Calculated results with some random noise added

{"compound": "4H-SiC", "space_group": "P63mc", "system": "F_C substitutional defect adjacent to B substituting for Si", "method": "approximate HSE06", "binding energy of the complex formed via B_Si(-1) + F_C(+3) → B_Si–F_C(+2) [eV]": 3.26}